| compound | symmetry | case | functional | result |
|---|---|---|---|---|
| ordered Ba0.5Sr0.5Ni2Ge | #187 | - | ML-r²SCAN | incompressibility 76 GPa |
| NiCaMgSe3 | Pnma | - | ML-r²SCAN | predicted band-gap energy 0.5 eV |
| Ca3Al2As4 (calcium aluminum arsenide) | #15 | vacancy-mediated Ca self-diffusion, ion charge: 2, path: the easiest | ML-r²SCAN+rVV10 on a learned potential's paths | migration energy 0.9 eV |
| BaAg2O2 (barium silver oxide) | #164 | neutral V_O defect, O-rich chemical potentials | ML-r²SCAN | ΔE_f 2.3 eV |